hexagonal Ce2O3, 300 K; ML-r2SCAN+U; lattice thermal conductivity without isotope scattering: 4.0 W/(m K)
MnPt2MoO6 in P21, 300 K; ML-r2SCAN+U; lattice thermal conductivity without isotope scattering: 11.3 W/(m K)
Cs6K8Ta2GeSb20 in Fd-3m, 300 K; ML-r2SCAN+rVV10; lattice thermal conductivity without isotope scattering: 0.289 W/(m K)
BiAuS2 in R-3m, temperature: 300; ML-r2SCAN+rVV10; κ_L (avg., isotopically pure, 300 K, r2SCAN-BTE): 3.18 W/(m K)
Mg2Si2BiAs3 in C2; ML-r2SCAN; κ_L (avg., isotopically pure, 300 K, r2SCAN-BTE): 8.7 W/(m K)
BaLaNd2Cu3Te7 in Pnma, temperature: 300; ML-r2SCAN+rVV10; κ_L (avg., isotopically pure, 300 K, r2SCAN-BTE): 0.72 W/(m K)
Ga6SnIO13F3 in Cm, 300 K; ML-r2SCAN; lattice thermal conductivity without isotope scattering: 5.2 W/(m K)
KCaAsTe3 in P21/c, temperature: 300; ML-r2SCAN; κ_L (avg., isotopically pure, 300 K, r2SCAN-BTE): 0.54 W/(m K)
Rb2LiVO4 in Cmc21; ML-r2SCAN; κ_L (avg., isotopically pure, 300 K, r2SCAN-BTE): 0.89 W/(m K)
Ag2InGaSe4 in I-4; ML-r2SCAN+rVV10; κ_L (avg., isotopically pure, 300 K, r2SCAN-BTE): 0.58 W/(m K)
MgSiAs2 in I-42d, temperature: 300; ML-r2SCAN; κ_L (avg., isotopically pure, 300 K, r2SCAN-BTE): 21.2 W/(m K)
Hg2SnSiN4 in I-4, 300 K; ML-r2SCAN; lattice thermal conductivity without isotope scattering: 2.78 W/(m K)
Be5TiN4 in Pmmn, temperature: 300; ML-r2SCAN; κ_L (avg., isotopically pure, 300 K, r2SCAN-BTE): 31.3 W/(m K)
RbMgH3 in Pm-3m, 300 K; ML-r2SCAN; lattice thermal conductivity without isotope scattering: 10.6 W/(m K)
LiMg2InSe4 in I-42m, at 300 K; ML-r2SCAN; lattice thermal conductivity without isotope scattering: 9.3 W/(m K)
BeSiAsP in I212121; ML-r2SCAN; κ_L (avg., isotopically pure, 300 K, r2SCAN-BTE): 95 W/(m K)
MgInGaF6 in P-1, 300 K; ML-r2SCAN+U; lattice thermal conductivity without isotope scattering: 1.12 W/(m K)
Mg2Nb2O7 in P-1, at 300 K; ML-r2SCAN; lattice thermal conductivity without isotope scattering: 3.4 W/(m K)
CuHfO3 in P-1, 300 K; ML-r2SCAN; lattice thermal conductivity without isotope scattering: 8.1 W/(m K)
TlNb3O8 in R-3, at 300 K; ML-r2SCAN; lattice thermal conductivity without isotope scattering: 1.40 W/(m K)
Cs4K4Zn3CdH16 in P21, 300 K; ML-r2SCAN; lattice thermal conductivity without isotope scattering: 0.68 W/(m K)
ordered GeSe0.5S1.5 in P2/c, 300 K; ML-r2SCAN+rVV10; lattice thermal conductivity without isotope scattering: 4.1 W/(m K)
MgMnSnO4 in Imma, at 300 K; ML-r2SCAN+U; lattice thermal conductivity without isotope scattering: 16.7 W/(m K)
FeGa2Al in P42/mnm, at 300 K; ML-r2SCAN; lattice thermal conductivity without isotope scattering: 6.5 W/(m K)
ordered CuSi6.5Ge0.5 in P21, 300 K; ML-r2SCAN; lattice thermal conductivity without isotope scattering: 9.0 W/(m K)
Rb2SrV2O6 in C2221, temperature: 300; ML-r2SCAN; κ_L (avg., isotopically pure, 300 K, r2SCAN-BTE): 1.28 W/(m K)
Li6NiF8 in Fm-3m, 300 K; ML-r2SCAN+U; lattice thermal conductivity without isotope scattering: 4.0 W/(m K)
Li2Zn5Si5O16 in P-1, 300 K; ML-r2SCAN+U; lattice thermal conductivity without isotope scattering: 3.7 W/(m K)
LiRhO2 in R-3m, 300 K; ML-r2SCAN+U; lattice thermal conductivity without isotope scattering: 9.2 W/(m K)
CaAuSbSSe2 in P21/m, 300 K; ML-r2SCAN; lattice thermal conductivity without isotope scattering: 0.94 W/(m K)
Ba3Sr3Mg8Ga4Te20 in Pbcm, at 300 K; ML-r2SCAN+rVV10; lattice thermal conductivity without isotope scattering: 0.57 W/(m K)
ordered Hg0.2Mg0.8Te in R3m; ML-r2SCAN+rVV10; κ_L (avg., isotopically pure, 300 K, r2SCAN-BTE): 2.58 W/(m K)